Estimates, from a fitted model

Columns: ML-estimated volume per atom V₀ [Å³]; ML-estimated melting temperature T_m [K]
Y₃.₄Ce₀.₆Mn₃O₈: 13.11 2069
Rb2Na2Gd4Nb2O13: 15.23 1834
In₂Sn₂O₇ (Fd3̄m): 11.94 1880
Nb3Te3As: 23.6 1658
Ag₄AsH: 15.85 764
As₁.₇WI₀.₃O₇ (P2₁/c): 14.60 1092
CuRh4I6: 26.6 916
Ni₀.₉₅Ti₀.₀₅O₂: 10.24 1291
NaMnV0.14Ge1.86O6: 11.65 1359
FeLi₂Ba₃OF₉: 13.83 1162
MoCs2F6: 19.77 901
Al₂P₄C₆NO₁₄: 16.41 842
Cr1.29Co0.71O3: 10.26 2196
W₃PdSi₃: 14.22 2024
LaSnAs3: 24.9 1188
Li2SrMg(PO4)2 (P-3): 10.95 1466
Tb₉P₅O₅: 19.36 2371
LiNbCuO₄: 10.62 1425
La₁.₄₆Ti₀.₅₄O₂.₂₈N₀.₆₆: 14.55 2144
K3P3H5C: 19.30 604
Sr₂Mn₃Se₆O₁₈: 14.66 1039
Cd₃Fe₂: 17.43 1008
Ce₂In₆Si₃: 23.6 1100
Nd₃Si₂Se₈F: 24.1 1405